Surrogate-model predictions

Zn3P2(001) (P4_2/nmc)/NdOBr(001) (P4/nmm) stack by ML-predicted r²SCAN+rVV10 -> work of separation 0.4 J m⁻²
CuSe2(010) (Pnnm)/SnO2(110) (P4_2/mnm) stack by ML-predicted r²SCAN+rVV10 (remark: this method failed a lab check: work of separation) -> work of separation 0.4 J m⁻²
Ca2AsI(0001) (R-3m)/B(10-11) (R-3m) stack by ML-predicted r²SCAN+rVV10 -> work of separation 0.5 J m⁻²
La(001)/LaGaO3(120) by ML-predicted r²SCAN+rVV10 (remark: this method failed a lab check: a work of adhesion's change between two substrates) -> work of separation 2.3 J m⁻²